{"formula": "MgGe2O6", "sg": "C2/m", "xc": "ML-HSE06 hybrid DFT", "predicted E_gap [eV]": 4.65}
{"formula": "K4ZrTe5As2Se2", "sg": "P21/c", "xc": "ML-DD-RSH-CAM with spin-orbit coupling", "predicted E_gap [eV]": 1.61}
{"formula": "Ag16InGa8Sc7Se32", "sg": "I-4", "xc": "ML-HSEsol", "predicted E_gap [eV]": 2.11}
{"formula": "BaCo2(CO4)2", "sg": "P-1", "xc": "ML-HSE06 hybrid DFT", "predicted E_gap [eV]": 3.37}
{"formula": "PtMnI4", "sg": "P-1", "xc": "ML-HSE06 hybrid DFT", "predicted E_gap [eV]": 1.60}
{"formula": "Lu4ZrPd3O14", "sg": "P2221", "xc": "ML-HSE06 hybrid DFT", "predicted E_gap [eV]": 2.68}
{"formula": "cadmium selenite", "sg": "I41/acd", "xc": "ML-HSE06 hybrid DFT", "predicted E_gap [eV]": 4.82}
{"formula": "C18H16F4N2", "sg": "R3m", "xc": "ML-HSE06 hybrid DFT", "predicted E_gap [eV]": 4.47}